Learned estimates of DFT results for known or invented materials.

When the (301) facet of orthorhombic AlVBO4 [Imma, no. 74] (from the bulk band edges) is calculated with ML-r2SCAN, the ionization energy is 3.92 eV.
When the (103) surface of Sn2TeI2 [P21/m] (from the bulk band edges) is calculated with ML-r2SCAN+rVV10, the ionization energy is 5.15 eV.